Predictions of a model fitted to DFT for possibly hypothetical materials

[ML-HSE06+SOC] InxAl1−xP (x = 0.5625)/AlxGa1−xAs (x = 0.3125) heterostructure, strained to Ge (110) (remark: this method failed a lab check): conduction band lineup (Al0.3125Ga0.6875As measured from In0.5625Al0.4375P) = 0.11 eV
[ML-r2SCAN and r2SCAN+rVV10] SnSeTe (space group P21/c): optical permittivity ε_opt = 8.5
[ML-DD-RSH-CAM] scandium orthoarsenate (ScAsO4) (space group I41/amd), Se incorporated on the As sublattice (remark: further charges may be stable): (0/1+) charge transition level above the VBM = 5.23 eV
[ML-HSE06+SOC] CdS0.8125Se0.1875/In0.5625Al0.4375As0.125P0.875 on Zn0.25Cd0.75Se(001) (remark: this method failed a lab check): valence band lineup (CdS0.8125Se0.1875 measured from In0.5625Al0.4375As0.125P0.875) = -0.77 eV
[ML-r2SCAN meta-GGA] a-SiLaMgOx (Si:La:Mg = 70:17:13) (remark: a learned potential made the glass): energy of formation (E_form) = -3.06 eV/atom
[ML-r2SCAN+rVV10] Fm-3m Pb(111) on Pnma Cd2GeAs4(001) (remark: this method failed a lab check): work of separation = 0.65 J/m2
[ML-r2SCAN+rVV10] Sr2LaAg5Se6 (space group C2): mean κ_lat at room temperature with no phonon–isotope scattering (r2SCAN phonon BTE) = 0.45 W m-1 K-1
[ML-r2SCAN meta-GGA] Ti4Ir3Pd (space group Pmma): G-modulus = 70 GPa
[ML-r2SCAN meta-GGA] Pd4SbAs (space group Cmc21), one antimony and one palladium atom with their lattice sites swapped, charge: 0: formation energy of a close antisite pair = 1.81 eV
[ML-r2SCAN meta-GGA] Ni3Pd3Ge2P (space group P-62m): predicted energy gap = 0.00 eV
[ML-HSE06 hybrid DFT] calcium pyroniobate (Ca2Nb2O7) (space group C2/m): predicted energy gap = 5.84 eV
[ML-HSE06+SOC] Al0.9375Ga0.0625P/GaP0.875Sb0.125 on GaAs(001) (remark: this method failed a lab check): conduction band lineup (GaP0.875Sb0.125 measured from Al0.9375Ga0.0625P) = 0.43 eV
[ML-r2SCAN+rVV10 with HSE06 band edges] h-BN monolayer/1T-TaS2 (remark: this method failed a lab check): n-type Schottky barrier = 3.93 eV
[ML-r2SCAN meta-GGA] ZrV7In4N4 (space group P63/mmc): formation energy = -0.79 eV/atom
[ML-r2SCAN+rVV10] a-Sb–P–Se (36 at.% Sb, 10 at.% P and 54 at.% Se) (remark: a learned potential made the glass): tensile modulus = 19.8 GPa
[ML-r2SCAN+U] chromous fluoride (CrF2) (space group Pnma) (remark: without LO-TO splitting): highest optical phonon frequency at Γ = 552 cm-1